Machine-learning estimates, not calculations

surrogate r2SCAN+rVV10 gives Pm-3m MgAg(100) on Im-3m Ta(110) a work of separation of 2.8 J/m².

surrogate r2SCAN+rVV10 gives Pm-3m YZn(110) on Pnma SrHfO3(001) (remark: this method failed a lab check: work of separation) a work of separation of 1.6 J/m².

surrogate r2SCAN+rVV10 predicts that the Fm-3m Fe₃Al (100)/Pm-3m YPd₃ (111) interface has a work of separation of 2.91 J/m².

surrogate r2SCAN+rVV10 predicts that the Pm-3m NdCd (110)/Pnma Nb₂C (100) interface has a work of separation of 2.88 J/m².

surrogate r2SCAN+rVV10 gives the P6₃/mmc Ru (0001)/P6/mmm ScB₂ (11-20) interface a work of separation of 4.6 J/m².

surrogate r2SCAN+rVV10 predicts that the I-42m Cu₂HgSiTe₄ (103)/Fm-3m LiI (110) interface has a work of separation of 0.27 J/m².

surrogate r2SCAN+rVV10 gives the I4/m Nb₅Te₄ (100)/Pm-3n Nb₃Ge (100) interface a work of separation of 1.53 J/m².

surrogate r2SCAN+rVV10 gives the Fm-3m ZrB₁₂ (100)/Fd-3m ZnAl₂S₄ (100) interface (remark: this method failed a lab check: work of separation) a work of separation of 1.49 J/m².

surrogate r2SCAN+rVV10 gives the I4/mcm CuAl₂ (101)/Fm-3m La (110) interface a work of separation of 2.51 J/m².

surrogate r2SCAN+rVV10 gives the I4/mmm Pt₂Si (100)/Fm-3m Ir (100) interface a work of separation of 4.22 J/m².

surrogate r2SCAN+rVV10 predicts that Sb(0001) on ZrO2(110) (polar orthorhombic hafnia structure) (remark: this method failed a lab check: a work of adhesion's change between two substrates) has a work of separation of 0.51 J/m².

surrogate r2SCAN+rVV10 predicts that the Pnma HfSi (110)/Fd-3m LaNi₂ (100) interface has a work of separation of 3.21 J/m².